Properties predicted by machine learning for known or invented materials:

With ML-r2SCAN+rVV10, we obtain for non-crystalline 37.6Al2O3-49.6ZnO-12.8P2O5 (mol%) (remark: a learned potential made the glass) a formation energy of -2.64 eV/atom.

Calculations on amorphous Mg54Hf46 oxide with ML-r2SCAN+rVV10 (remark: a learned potential made the glass) yield a formation energy of -3.37 eV/atom.

With ML-r2SCAN+rVV10, we obtain for amorphous Sn49Zn34Si17 oxide (remark: a learned potential made the glass) a formation energy of -1.92 eV/atom.

With ML-r2SCAN+rVV10, we obtain for non-crystalline Si0.6Al0.25B0.15O0.881N0.612 (remark: a learned potential made the glass) a formation energy of -2.10 eV/atom.

With ML-r2SCAN+rVV10, we obtain for non-crystalline As19Ge25Se18Te38 (remark: a learned potential made the glass) a formation energy of 0.01 eV/atom.

With ML-r2SCAN+rVV10, we obtain for amorphous Ta65Ca35 oxide (remark: a learned potential made the glass) a formation energy of -3.18 eV/atom.

With ML-r2SCAN+rVV10, we obtain for non-crystalline 53GeO2-43WO3-4SiO2 (mol%) (remark: a learned potential made the glass) a formation energy of -1.97 eV/atom.

With ML-r²SCAN, we obtain for a-Co64Fe22La14 (remark: a learned potential made the glass) a formation energy of 0.07 eV/atom.

Calculations on non-crystalline 68.1SiO2-25.5CaO-6.4B2O3 (mol%) with ML-r2SCAN+rVV10 (remark: a learned potential made the glass) yield a formation energy of -3.02 eV/atom.

Calculations on non-crystalline Sb16Ge9Te62S13 with ML-r2SCAN+rVV10 (remark: a learned potential made the glass) yield a formation energy of 0.00 eV/atom.

With ML-r2SCAN+rVV10, we obtain for non-crystalline Ca33In16Se51 (remark: a learned potential made the glass) a formation energy of -1.27 eV/atom.

Calculations on non-crystalline Ge26Sb15Se59 with ML-r2SCAN+rVV10 (remark: a learned potential made the glass) yield a formation energy of -0.18 eV/atom.

With ML-r2SCAN+rVV10, we obtain for non-crystalline Al0.56Hf0.44O1.451N0.179 (remark: a learned potential made the glass) a formation energy of -3.21 eV/atom.

Calculations on non-crystalline Hf0.67La0.26Si0.07O1.528N0.228 with ML-r2SCAN+rVV10 (remark: a learned potential made the glass) yield a formation energy of -3.43 eV/atom.

Calculations on amorphous Ta30Fe38P18Nb14 with ML-r²SCAN (remark: a learned potential made the glass) yield a formation energy of -0.19 eV/atom.

Calculations on amorphous La46Ti40Ba14 oxynitride with 42% N with ML-r2SCAN+rVV10 (remark: a learned potential made the glass) yield a formation energy of -2.67 eV/atom.